Surrogate-model predictions for known or invented materials (not simulated directly):

ML-DFT-r2SCAN run on NaP3Zn4 (P4/mmm, #123) finished: position of the strongest infrared absorption band = 182 cm⁻¹